These calculated values have been blurred a little, so none is exact

Formula & Space group & Case & Functional & Remark & Result \\
\hline
AlN & - & Li$_\text{Al}$-Hf$_\text{Al}$ pair & approximate HSE06 & - & pairing energy (positive means attraction) for Fermi level in the middle of the gap 1.55 eV \\
diamond-cubic Ge & Fd-3m & In on Ge's site next to Sb on Ge's site & approximate HSE06 & - & pairing energy (positive means attraction) for Fermi level at the conduction band minimum 0.34 eV \\
corundum (Al$_{2}$O$_{3}$) & - & La$_\text{Al}$-Ga$_\text{Al}$ pair & approximate HSE06 & - & pairing energy (positive means attraction) for neutral pair from neutral constituents -0.39 eV \\
cubic BN & F$\bar{4}$3m, No. 216 & H$_\text{i}$ center & approximate HSE06 & - & acceptor ionization energy (0/−) 3.96 eV \\
hexagonal CSi & P6$_{3}$mc, No. 186 & vacancy-assisted diffusion of substitutional N on Si sites, 4H, 1+ charge state & approximate HSE06 & In r2SCAN a form with the empty site further from the guest, or the host further rearranged, lies up to 0.9 eV below the lowest compact form; In r2SCAN the search met a form with two or more host atoms on other elements' sites, 7.3 eV under the path's top; The program warned of excitonic_instability at the lowest form or on the highest hop, so an electronic state may not be the lowest; At the highest saddle the closed shell isn't the lowest electronic state & migration barrier in the (0 0 1) plane 7.01 eV \\
beta-Ga$_{2}$O$_{3}$ & C2/m, No. 12 & H$_\text{i}$-Li$_\text{Ga}$ pair & approximate HSE06 & - & pairing energy (positive means attraction) for neutral pair from neutral constituents 3.66 eV \\
GaP & - & V$_\text{Ga}$ center & approximate HSE06 & v_Ga can rearrange into a lower defect & (2−/3−) thermodynamic transition level below the conduction band edge 0.8 eV \\
Ni & - & vacancy-assisted diffusion of substitutional Mn on Ni sites & approximate r2SCAN & - & 3D migration energy barrier E$_{m}$ 0.88 eV \\
GaSb & - & vacancy-assisted diffusion of substitutional Ca on Ga sites, 4- charge state & approximate r2SCAN & The guest and the vacancy have formal charges of one sign, so they may repel, and be kept together only by the definition & 3D migration energy barrier E$_{m}$ 2.02 eV \\
monoclinic GaInO$_{4}$Zn & P2/m, No. 10 & Mg$_\text{Zn}$-Al$_\text{Ga}$ pair, atomically ordered alloy & approximate HSE06 & - & pairing energy (positive means attraction) for Fermi level at the conduction band minimum 0.34 eV \\
beta-N$_{4}$Si$_{3}$ & P6$_{3}$/m, No. 176 & Ti$_\text{Si}$-Mg$_\text{Si}$ pair & approximate HSE06 & - & (−/2−) thermodynamic transition level above the valence band edge 1.01 eV \\
AsGa & - & V$_\text{As}$-Sn$_\text{Ga}$ pair & approximate HSE06 & Sn_Ga–v_As can rearrange into a lower defect; v_As can rearrange into a lower defect & pairing energy (positive means attraction) for (Sn$_\text{Ga}$–V$_\text{As}$)$^{••}$ formed from Sn$_\text{Ga}^{•}$ + V$_\text{As}^{•}$ 0.4 eV \\
Si & - & V$_\text{Si}$-As$_\text{Si}$ pair & approximate HSE06 & - & acceptor ionization energy (0/−) 0.25 eV \\
monoclinic ZrO2 & P21/c & Y on Zr's site next to a vacancy of O & approximate HSE06 & at or just beyond a band edge in HSE06 & (−/2−) thermodynamic transition level above the valence band edge 5.49 eV \\
cubic In$_{2}$O$_{3}$ & Ia$\bar{3}$, No. 206 & C$_\text{i}$ migration, bixbyite, 4+ charge state & approximate r2SCAN & - & 3D migration energy barrier E$_{m}$ 1.86 eV \\
HfZrO4 & Pc & Ag migration by the interstitial mechanism, ordered ferroelectric, charge +1 & approximate r2SCAN & - & energy barrier for migration along [1 0 0] 1.24 eV \\
CuAu-type As$_{2}$GaIn & - & V$_\text{Ga}$-Si$_\text{Ga}$ pair, atomically ordered alloy & approximate HSE06 & Si_Ga–v_Ga(-2) can rearrange into a lower defect; Si_Ga–v_Ga can rearrange into a lower defect & (−/2−) thermodynamic transition level above the valence band edge 0.79 eV \\
GeO2 & P42/mnm & As migration by the interstitial mechanism, rutile, charge +3 & approximate r2SCAN & - & energy barrier for migration along [0 1 0] 1.81 eV \\
A-La$_{2}$O$_{3}$ & - & N$_\text{O}$-Ge$_\text{La}$ pair & approximate HSE06 & Ge_La–N_O(+6) may not be converged; Ge_La–N_O(+5) may not be converged & (6+/5+) thermodynamic transition level above the valence band edge 2.01 eV \\
zircon (O$_{4}$SiZr) & - & F$_\text{O}$-F$_\text{O}$ pair & approximate HSE06 & F_O–F_O(0) has rearranged away from the named sites; the host may rearrange around F_O–F_O(0) & pairing energy (positive means attraction) for neutral pair from neutral constituents 1.88 eV \\
monoclinic HfO$_{2}$ & P2$_{1}$/c, No. 14 & He$_\text{i}$ migration, monoclinic, neutral charge state & approximate r2SCAN & - & migration barrier in the (1 0 0) plane 1.63 eV \\
zircon-type HfO$_{4}$Si & - & N$_\text{O}$ center & approximate HSE06 & - & acceptor ionization energy (0/−) 2.94 eV \\
GaN & - & F$_\text{i}$-Si$_\text{Ga}$ pair & approximate HSE06 & F_i can rearrange into a lower defect & pairing energy (positive means attraction) for (Si$_\text{Ga}$–F$_\text{i}$)$^{×}$ formed from Si$_\text{Ga}^{•}$ + F$_\text{i}$′ 0.61 eV \\
MgO & - & F$_\text{O}$-F$_\text{O}$ pair & approximate HSE06 & - & pairing energy (positive means attraction) for Fermi level at the valence band maximum -0.42 eV \\